The numbers that follow are not calculations or measurements: all are machine-learned estimates of what the specified method would give. Some random noise has been added.

This section concerns Sc on the Mo site paired with Na on the Mo site in 2H-moly disulfide, whose binding energy of the complex (neutral pair from neutral constituents, > 0 is attractive) in ML-hybrid DFT (HSE06) is 0.1 eV.
According to ML-r²SCAN+rVV10, the film-substrate work of separation (including relaxation, with the impurity remaining on the surface where it is more stable) for rutile-structured TiO2(101) coated with Re(0001), with 7.0 hydrogen atoms per square nanometre at the boundary (remark: this method failed a lab check: a work of adhesion's change between two substrates) equals about 1.1 J m-2.
If you need the segregation energy for silicon on the Ge sublattice at the interface of Ge(100) with an overlayer of Nb5Si3 (remark: an idealized interface), ML-DFT (r2SCAN) gives -0.6 eV.
This section concerns the Rh(111)/LaPO4(010) interface after the addition of 11.6 atoms of boron per square nanometre (remark: not checked against measurements), whose interfacial work of separation (both surfaces relaxed, impurity retained by the one that binds it more strongly) in ML-DFT (r2SCAN) is about 0.5 J m-2.
Our ML-hybrid DFT (HSE06) estimate of the sequential binding energy (energy with which the preformed neutral cluster holds one further neutral interstitial) for the As3V cluster in diamond-cubic germanium after capturing one gold atom in an interstitial position is about 3.7 eV.
System: interstitial niobium at the interface of Si(100) with an overlayer of amorphous Sc0.9Hf0.1O1.55 (remark: an idealized interface; a learned potential made the glass); functional: ML-DFT (r2SCAN); segregation energy per dopant atom: 0.1 eV.
ML-DFT (r2SCAN) dopant segregation energy for a single ruthenium interstitial at the Si(100) face beneath a layer of TiN (remark: an idealized interface): -1.88 eV.
The trap binding energy (last interstitial only, all species neutral, positive if trapped) that ML-hybrid DFT (HSE06) assigns to a vacant site bordered by four Zn in substitutional positions in diamond cubic Si (Fd-3m) with the copper interstitial attached is about 2.23 eV.
What does ML-DFT (r2SCAN) give for the segregation energy (best interface site versus semiconductor bulk, negative values favour pile-up) of the germanium-on-Si substitution placed at the NbCrN (relaxed from COD 1528599)-on-Si(100) interface (remark: an idealized interface)? 0.03 eV.
The short answer is that the ML-hybrid DFT (HSE06) sequential binding energy (energy with which the preformed neutral cluster holds one further neutral interstitial) for an interstitial sodium atom bound to the vacancy-centred PV cluster in Si is about 2.68 eV.
The ML-DFT (r2SCAN) prediction for the segregation energy (negative when the best interface site is more stable than a site inside the semiconductor) of a single titanium interstitial at an interface site in the TaNi2/SiGe(100) stack (remark: an idealized interface) is -2.26 eV.
In this work, the relaxed work of separation for Au(001) on Al-terminated Nb2AlC(0001) with phosphorus at a coverage of 1.08 ML between them (remark: not checked against measurements) at the ML-DFT (r2SCAN) level is 0.9 J m-2.
For the Nb(110)/polar orthorhombic hafnia-structured HfO2(210) junction incorporating 8.8e14 atoms/cm² of hydrogen (remark: not checked against measurements), the ML-DFT (r2SCAN) relaxed work of adhesion is 0.8 J m-2.
